LiErSe2 (R-3m), vacancy-mediated erbium self-diffusion, ion charge: 3, path: the easiest / ML-r²SCAN+rVV10 on a learned potential's paths / barrier height for migration: 1.58 eV
BaTiV2O8 (P-3m1), Ba(i) diffusion, ion charge: 2, path: the easiest / ML-HSE06 on a learned potential's paths / barrier height for migration: 0.89 eV